Output of a DFT surrogate for known or invented materials:

Task: estimate the ML-r2SCAN+rVV10 result for monoclinic ordered Al0.875Ga0.125As (Pm) (temperature: 300).
Answer: mean κ_lat at room temperature with no phonon–isotope scattering (r2SCAN phonon BTE) 50 W m-1 K-1

Q: What does ML-DFT-r2SCAN give for tetragonal Au6AlGe (I4/mmm)?
A: The estimated band gap Eg is 0.00 eV.

Q: What does ML-r2SCAN+rVV10 with HSE06 band edges give for AlSb(110) grown on RbLuO2(10-14)?
A: The valence band offset of AlSb with respect to RbLuO2 is 2.07 eV.

Task: estimate the ML-DFT-r2SCAN result for Hf2VCuB4 (Cm).
Answer: ρ(300 K) 26.8 μΩ cm

Task: estimate the ML-r2SCAN+rVV10 with HSE06 band edges result for Pb(111) on GaPO4(01−12) (berlinite structure).
Answer: n-type SBH 2.36 eV

Q: What does ML-DFT-HSE06 give for Sr2ZnF6 (P21/c)?
A: The high-frequency dielectric constant is 2.08.

Task: estimate the ML model of a dielectric-dependent hybrid + spin-orbit coupling result for β-Al1.25Ga0.75O3/β-Al0.5In0.25Ga1.25O3 on β-Ga2O3(001) (remark: this method failed a lab check).
Answer: valence band offset of β-Al1.25Ga0.75O3 with respect to β-Al0.5In0.25Ga1.25O3 -0.24 eV

Task: estimate the ML-DFT-r2SCAN result for SrPtCuMg (R3m).
Answer: plasma energy ħω_p 5.00 eV

Task: estimate the ML-r2SCAN+rVV10 result for hexagonal BaGa(BO3)F2 (P-62c).
Answer: hole effective mass mh* 7.5 m0

Task: estimate the ML-DFT-r2SCAN result for crystalline ScTiN2 deposited on amorphous HfSiO4 (remark: a learned potential made the glass; this method failed a lab check).
Answer: gate electrode EWF 3.91 eV

Task: estimate the ML model of a learned potential result for glassy gallium-germanium-silicon-selenium (22 at.% Ga, 22 at.% Ge, 20 at.% Si and 36 at.% Se).
Answer: ρ 4.38 g cm⁻³

Q: What does ML-r2SCAN+rVV10 give for glassy antimony-boron (63 at.% Sb and 37 at.% B) (remark: a learned potential made the glass)?
A: The formation energy is 0.17 eV/atom.